A fitted model's guesses for known or invented materials (not simulated directly):

With ML-r²SCAN, we obtain for orthorhombic CuZnCO4 (Imma) a phonon contribution to the Helmholtz free energy (T = 200 K) of 80.0 meV per atom.

With ML-r²SCAN, we obtain for AgReTiO6 (P-31c) a phonon contribution to the Helmholtz free energy (T = 200 K) of 51.3 meV per atom.

Calculations on triclinic LuPbIF4 (P1) with ML-r²SCAN yield a phonon contribution to the Helmholtz free energy (T = 200 K) of 8.0 meV per atom.

Calculations on Pr(OH)2Cl (P21/m) with ML-r2SCAN+rVV10 yield a phonon contribution to the Helmholtz free energy (T = 200 K) of 123.9 meV per atom.